{"formula": "BAs₃C", "sg": "P1, #1", "case": "neutral carbon vacancy, C-rich", "xc": "ML-r2SCAN", "formation energy E_f [eV]": 3.42}